Machine-learning estimates, not calculations

Within ML-estimated HSE06, a nearest-neighbor Mg_Si–Na_i pair in alpha-quartz SiO2 (P3221) is found to have an Eb (Mg_Si (q = -2) + Na_i (q = +1) -> (Mg_Si-Na_i) (q = -1), positive if bound) of 2.6 eV.
Li on Hf's site next to Te on O's site in HfO2 (Pca21) was studied in ML-HSE06, where its Eb (Li_Hf (q = -1) + Te_O (q = +4) -> (Li_Hf-Te_O) (q = +3), positive if bound) equals 5.65 eV.
Migration of the Re_C–V_C pair in rock-salt TiC was studied in ML-estimated r2SCAN, where its migration barrier equals 4.43 eV.
Interstitial Mo diffusion in ZnSe (singly positive) was studied in ML-estimated r2SCAN, where its migration barrier equals 0.89 eV.
A nearest-neighbor Ag_Si–Re_Si pair in beta-Si3N4 was studied in estimated HSE06, where its Eb (neutral pair from neutral constituents, positive if bound) equals 3.49 eV.
P on Si's site next to vanadium (V, which isn't a vacancy) on Si's site in 3C-SiC (F-43m) was studied in ML-estimated HSE06, where its Eb (neutral pair from neutral constituents, positive if bound) equals 0.86 eV.
Co migration by the interstitial mechanism in YF3 (Pnma) (orthorhombic, charge +2) was studied in estimated HSE06, where its migration barrier equals 1.68 eV.
Interstitial O diffusion in InP (doubly negative) was studied in ML-predicted HSE06, where its migration barrier equals 1.86 eV.